Values estimated by a neural network for real and hypothetical materials (not simulated directly):

Pnma GeS(001) on F-43m ScNiSb(110) by ML-r2SCAN+rVV10 (remark: this method failed a lab check) => W_sep 1.21 J m-2
MnZr3Se6 (space group R-3) by ML-r2SCAN => G 33.2 GPa
NpBiS4 (space group I41/acd) by ML-r2SCAN (remark: without LO-TO splitting) => maximum zone-center phonon frequency (no LO-TO splitting) 336 1/cm
CeRuSiH (space group P4/nmm, #129) by ML-r2SCAN => plasma frequency 1.77 eV